Surrogate-model predictions

| crystal | symmetry | system | theory | binding energy (positive if they attract) (Sr_Hf(-2) + Be_i(+2) → Sr_Hf–Be_i(0)) [eV] |
|---|---|---|---|---|
| HfO2 | Pca21 | complex of Sr substituting for Hf and a Be_i interstitial | ML-estimated HSE06 | 1.06 |